At the ML-DFT-r2SCAN level, tetragonal VCo₂Zn (P4/mmm, no. 123) shows a cohesive energy of the solid of 3.98 eV atom⁻¹.